Surrogate-model predictions

We ran ML-r²SCAN+rVV10 on Fm-3m Cu(110) on I4/mmm WSi2(001) and found that its work of separation is 3.3 J/m².
We ran ML-r²SCAN+rVV10 on cubic Na2S(110) covered by cubic Li(100) (remark: this method failed a lab check: work of separation) and found that its work of separation is 0.6 J/m².
When cubic RuTe2(110) covered by tetragonal Nb3B2(110) is calculated with ML-r²SCAN+rVV10 (remark: this method failed a lab check: work of separation), the work of separation is 3.6 J/m².
When hexagonal LaZn5(11-21) covered by orthorhombic Nb2C(100) is calculated with ML-r²SCAN+rVV10, the work of separation is 3.3 J/m².
When P213 RuGe(110) on Fm-3m CdF2(110) is calculated with ML-r²SCAN+rVV10, the work of separation is 0.8 J/m².
When Im-3m Na(110) on F-43m BeS(100) is calculated with ML-r²SCAN+rVV10 (remark: this method failed a lab check: work of separation), the work of separation is 0.9 J/m².
We ran ML-r²SCAN+rVV10 on P6322 Ni3N(10-11) on Pm-3m HfRu(110) and found that its work of separation is 4.4 J/m².
When cubic HgF2(111) covered by orthorhombic Pb3O4(100) is calculated with ML-r²SCAN+rVV10, the work of separation is 0.8 J/m².
We ran ML-r²SCAN+rVV10 on C2/m TaAs2(20-1) on Pm-3m HfRu(100) and found that its work of separation is 3.6 J/m².
When rhombohedral Bi2Te2Se(0001) covered by tetragonal MoSi2(001) is calculated with ML-r²SCAN+rVV10 (remark: this method failed a lab check: work of separation), the work of separation is 0.5 J/m².
When Cmcm YSi(010) on P6/mmm YCu5(0001) is calculated with ML-r²SCAN+rVV10, the work of separation is 2.5 J/m².
We ran ML-r²SCAN+rVV10 on trigonal MgCl2(0001) covered by rhombohedral HgIn(11-20) (remark: this method failed a lab check: work of separation) and found that its work of separation is 0.2 J/m².
We ran ML-r²SCAN+rVV10 on cubic NdPt2(110) covered by tetragonal NbGa3(001) and found that its work of separation is 3.1 J/m².
When P42/n Nb3Si(100) on R-3m MoB2(10-11) is calculated with ML-r²SCAN+rVV10, the work of separation is 4.5 J/m².
When cubic LaS(100) covered by cubic LuMg(100) is calculated with ML-r²SCAN+rVV10, the work of separation is 1.4 J/m².
We ran ML-r²SCAN+rVV10 on I-42m Cu2WS4(001) on C2221 Y3TaO7(010) and found that its work of separation is 0.5 J/m².